ML estimates

Crystal & Space group & Method & Remark & Result \\
\hline
Pt$_3$TiSr$_2$Sb$_4$ & P$\bar{4}$m2 & ML-r2SCAN & - & plasma frequency 3.0 eV \\
Sn$_2$ZrS$_4$ & Cmmm & ML-r²SCAN+rVV10 & - & bulk modulus 45 GPa \\
SiBAsO$_6$ & P1 & ML-r²SCAN+rVV10 & - & shear modulus 49 GPa \\
melt-quenched amorphous 64.4Al$_2$O$_3$·30.5SiO$_2$·5.1Ta$_2$O$_5$ & - & ML-r2SCAN & a learned potential made the glass & formation energy -3.1 eV/atom \\